The numbers that follow are not calculations or measurements: all are machine-learned estimates of what the specified method would give. Some random noise has been added.

Surrogate hybrid DFT (HSE06) association energy (isolated defects minus complex) for neutral defects for chlorine on the oxygen site adjacent to a cobalt interstitial defect in baddeleyite (ZrO2): about -0.63 eV.
Checked the surrogate hybrid DFT (HSE06) binding energy (positive if they attract) (between neutral defects) for the As$_\text{O}$–Ru$_\text{i}$ complex in rutile tin dioxide (P4$_2$/mnm, tetragonal) and got 2.3 eV.
Within the surrogate hybrid DFT (HSE06) approximation, the E_b (neutral pair from neutral constituents, isolated defects minus complex) for the complex formed by Zn incorporated on the Al sublattice and As incorporated on the N sublattice (Zn_Al–As_N) in AlN takes the value 1.3 eV.
Q: What is the surrogate hybrid DFT (HSE06) pairing energy (neutral defects, isolated defects minus complex) for a pair made of a W monovacancy and B on the W site in 2H-WSe2? A: about 0.5 eV.
Estimated complex binding energy (positive if bound) for neutral defects for the Fe(i)–Nb(i) complex in InP (surrogate hybrid DFT (HSE06)): about 2.1 eV.
When a vacancy of As next to a vacancy of As in zinc-blende AlAs (F-43m) is treated with surrogate hybrid DFT (HSE06), the binding energy (positive if they attract) (between neutral defects) is about 1.8 eV.
The short answer is that the surrogate hybrid DFT (HSE06) binding energy (positive if they attract) (between neutral defects) for Ca_{Ga}-Nb_{i} in indium gallium zinc oxide (No. 10, modeled as an ordered alloy) is 3.8 eV.
Within surrogate hybrid DFT (HSE06), the pairing energy for neutral pair from neutral constituents (energy released on pairing) for the (V_Ga + Hf_Ga) complex in monoclinic IGZO (P2/m, ordered alloy structure) comes to 2.6 eV.
With the surrogate hybrid DFT (HSE06) functional, the pairing energy (neutral defects, positive = bound) for a Co interstitial paired with a Si atom occupying an O lattice site (Co(i)–Si(O)) in rutile tin dioxide (P4_2/mnm) works out to about 1.6 eV.
The complex binding energy (positive means attraction) for neutral defects obtained with surrogate hybrid DFT (HSE06) for C on Se's site next to P on W's site in 2H-WSe2 (P63/mmc) is 1.08 eV.
Using surrogate hybrid DFT (HSE06), we find that the E_bind (isolated defects minus complex) for neutral pair from neutral constituents for the Li(i)–H(i) center in cubic scandium(III) oxide is about 0.6 eV.
System: a defect pair of a hafnium-on-copper substitution and a gallium-on-copper substitution (HfCu–GaCu) in cuprite (cuprous oxide); functional: surrogate hybrid DFT (HSE06); binding energy of the complex (positive means attraction) for neutral defects: about 1.6 eV.
Next is V<sub>O</sub>–Zn<sub>i</sub> in tetragonal zirconium(IV) silicate (I4<sub>1</sub>/amd), where surrogate hybrid DFT (HSE06) puts the pairing energy (> 0 is attractive) for neutral pair from neutral constituents at 2.9 eV.
The neutral-state binding energy for the centre in single-layer MoTe2 resulting from the capture of one Hf atom adsorbed on the sheet by the Te vacancy, according to surrogate hybrid DFT (HSE06), is 1.70 eV.
